# Properties predicted by machine learning for materials that may not exist (not simulated directly)

ML-r2SCAN+rVV10 run on amorphous Ga25Te70S5 (remark: a learned potential made the glass) finished: density = 5.4 g/cm³